# Estimates from a network trained on simulations for real and hypothetical materials (not simulated directly)

1. cubic LaMg2(100) on a monoclinic ZrMo2O8(001) substrate: ML-r2SCAN+rVV10 (remark: this method failed a lab check) work of separation 2.87 J m-2
2. C2/m Zn2V2O7(110) on Pnma NdScO3(100): ML-r2SCAN+rVV10 (remark: this method failed a lab check) work of separation 1.66 J m-2
3. cubic Co(111) on a cubic Si(111) substrate, fit 2: ML-r2SCAN+rVV10 (remark: this method failed a lab check) work of separation 3.59 J m-2
4. rhombohedral FeBO3(0001) on a cubic CdSe(100) substrate: ML-r2SCAN+rVV10 (remark: this method failed a lab check) work of separation 0.68 J m-2
5. cubic TaC(100) on an orthorhombic ZrSi(010) substrate: ML-r2SCAN+rVV10 (remark: this method failed a lab check) work of separation 2.00 J m-2
6. cubic TiN(100) on a cubic InP(100) substrate, fit 2: ML-r2SCAN+rVV10 (remark: this method failed a lab check) work of separation 1.08 J m-2
7. tetragonal Sn(101) on a cubic ZnSe(110) substrate: ML-r2SCAN+rVV10 (remark: this method failed a lab check) work of separation 0.47 J m-2
8. R-3c AlF3(10-14) on P-4m2 InGaP2(100) [zincblende (110)]: ML-r2SCAN+rVV10 (remark: this method failed a lab check) work of separation 0.67 J m-2
9. Fdd2 PtF4(010) on R32 Ga7Te10(01-12): ML-r2SCAN+rVV10 (remark: this method failed a lab check) work of separation 1.74 J m-2
10. P4/nmm SnO(001) on Pm-3m CoAl(110), fit 2: ML-r2SCAN+rVV10 (remark: this method failed a lab check) work of separation 1.48 J m-2
11. tetragonal HgCdTe2(001) [zincblende (100)] on an orthorhombic OsP2(101) substrate: ML-r2SCAN+rVV10 (remark: this method failed a lab check) work of separation 1.05 J m-2
12. cubic FeRh(111) on an orthorhombic Ca2SnO4(010) substrate: ML-r2SCAN+rVV10 (remark: this method failed a lab check) work of separation 2.45 J m-2